Estimates, from a fitted model

For each compound: ML-estimated band-gap energy [eV]; ML-estimated Debye temperature [kelvin]; ML-estimated ε_0; ML-estimated highest zone-centre phonon frequency [wavenumbers]; ML-estimated high-frequency dielectric constant
DyBr$_{0.92}$Cl$_{0.08}$O, 5.33 238 12.6 530 3.99
SrSb$_{4}$Se$_{7}$, 0.92 193 68 210 15.0
Co$_{2.85}$In$_{0.15}$O$_{4}$, 1.45 523 12.5 670 7.2
TaRh$_{0.97}$Pt$_{0.03}$Pb, 1.16 245 29.5 210 17.9
RbAg0.2Li0.8Te, 2.55 165 8.7 340 4.34
CoNaSe$_{2}$, 0.87 271 13.0 260 9.3
Rb2.7Gd2Cu1.3Se5, 1.93 196 12.5 210 5.7
As$_{4}$Pb$_{9}$O$_{15}$, 2.76 188 20.9 700 5.1